{"compound": "Zr2PO2", "space_group": "#164", "method": "ML-r²SCAN", "bulk modulus [GPa]": 175}
{"compound": "InBiSr2Se5", "space_group": "#36", "method": "ML-r2SCAN+rVV10", "bulk modulus [GPa]": 43}
{"compound": "Tc16GaV15", "space_group": "#229", "method": "ML-r²SCAN", "bulk modulus [GPa]": 272}
{"compound": "Ba2Mn4Al3Ge", "space_group": "P3m1", "method": "ML-r²SCAN", "bulk modulus [GPa]": 46}
{"compound": "Ba16IrPt6Au", "space_group": "Cm", "method": "ML-r2SCAN+rVV10", "bulk modulus [GPa]": 17}
{"compound": "Zn2PdCo", "space_group": "#123", "method": "ML-r²SCAN", "bulk modulus [GPa]": 151}
{"compound": "Al13Ti11O54", "space_group": "#2", "method": "ML-r2SCAN+U", "bulk modulus [GPa]": 158}
{"compound": "Pd5Ta3Mg3", "space_group": "#152", "method": "ML-PBEsol", "bulk modulus [GPa]": 148}
{"compound": "Na2ScO3", "space_group": "Cmc21", "method": "ML-r2SCAN+U", "bulk modulus [GPa]": 58}
{"compound": "GaK5O4", "space_group": "#61", "method": "ML-r²SCAN", "bulk modulus [GPa]": 38}
{"compound": "NaAl3", "space_group": "Cmcm", "method": "ML-PBEsol", "bulk modulus [GPa]": 44}
{"compound": "VCu4GeIr2", "space_group": "Pmmn", "method": "ML-r²SCAN", "bulk modulus [GPa]": 208}